1. YPt2Si(110) surface (Cmcm): ML-DFT-r2SCAN work function 3.2 eV
2. SiS2 (I-42d), Al on Si's site: ML-DFT-HSE06 (remark: further charges may be stable) transition level above valence band (0/-1) 0.7 eV
3. rhombohedral RbErO2(10-14) grown on scheelite calcium tungstate (001): ML-r2SCAN+rVV10 (remark: this method failed a lab check) work of separation 0.8 J/m²
4. Mg17Sc6Cu34 (Fmmm): ML-DFT-r2SCAN estimated band gap 0.0 eV
5. monolayer GaTe on W(111): ML-r2SCAN+rVV10 with HSE06 band edges (remark: this method failed a lab check) electron barrier 1.1 eV
6. ScCu2Ga (Fm-3m), neutral missing Sc atom (VSc), Sc-rich regime: ML-DFT-r2SCAN defect formation energy 1.4 eV
7. tetragonal Hg2GeSe4(001) grown on cubic argon(100): ML-r2SCAN+rVV10 (remark: this method failed a lab check) work of separation 0.1 J/m²
8. Al3GeBiAs2(172) surface (Imm2): ML-r2SCAN+rVV10 surface energy 0.8 J/m²
9. LaAu3Al2 (Cmcm): ML-DFT-r2SCAN energy of formation -0.7 eV per atom
10. palladium(111)/1L gallium selenide contact: ML-r2SCAN+rVV10 unrelaxed work of separation 1.1 J/m²
11. RbK2TcO4(102) surface (I-42m): ML-DFT-r2SCAN ionization potential 2.1 eV
12. LaNiGa (Pnma): ML-DFT-r2SCAN resistivity at 300 K 111 μΩ cm